Estimates, from a fitted model

# ML-estimated fundamental gap [electron volts]; ML-estimated Debye temperature [kelvins]; ML-estimated polycrystalline bulk modulus [GPa]; ML-estimated highest optical phonon frequency [wavenumbers]; ML-estimated high-frequency permittivity
La1.7Cr0.3NiRuO6 | 0.61 396 160 694 6.1
Nd4Se3S4 | 1.67 268 72 289 8.9
Nd2S0.96W0.04O2 | 3.94 373 110 425 4.84
Ga2PtSe4 (gallium platinum selenide) | 1.45 209 40 278 8.4
K2NbAgSe4 | 2.15 150 18 308 4.90
Li2B7H5O14 | 7.04 550 43 2810 2.47
LiBr0.39Cl0.61 | 7.93 328 32 226 2.96
K0.98Cs0.02I | 6.03 127 12 104 2.64
Fe2P6SeO11 | 2.87 390 45 1151 3.27
Dy3BiSe6 (dysprosium bismuth selenide) | 0.85 220 61 194 11.1
Zn6As4H14O23 | 4.74 362 49 2703 2.70
B0.12C1.88S3 | 2.56 205 11 1599 4.57
CsSr2Ta5Cr2O21 | 2.53 352 80 1018 4.23
Zn0.85S0.4Ga0.15P0.6 | 1.92 358 77 403 7.9
Na3Lu3Ga4Si3S18 | 3.39 275 44 550 5.0
SrCdGeSe4 | 2.45 203 35 292 6.0
Al0.64Fe1.36O3 (aluminum iron oxide) | 2.25 659 200 754 4.85
KGa3Sb2S10 | 2.34 228 24 427 5.7
Cs2AgBiBr3.97I2.03 | 2.18 129 22 173 5.0
Sr3Nb6Si4O26 | 3.75 490 80 1112 4.02
Cd3AsS4I | 2.47 193 33 373 6.0
NiRh2O4 (nickel rhodite) | 1.78 367 190 631 6.6
monoclinic Fe0.97Cd0.03Te2S4 [C2/m, #12] | 1.10 204 25 404 10.3
RuSi0.82Ge0.18 | 0.29 466 210 454 26.0
Cd0.96Be0.04Se (cadmium beryllium selenide) | 1.85 185 54 313 6.2
TlAs3ZnSe6 | 1.45 166 24 284 9.4
CsBiSnS3.8O0.2 | 1.85 167 21 460 6.1
ZrS1.5O0.5 | 2.39 347 90 521 7.2
La4Dy3InSe12 (lanthanum dysprosium indium selenide) | 1.40 231 67 219 8.2
Ba3FeSi3BrO10 | 3.18 375 80 1046 2.96
K2Zr2SiAg10Te12 | 0.95 137 29 299 8.8
Ga0.89Sb1.11Te0.015 | 0.64 256 54 231 16.6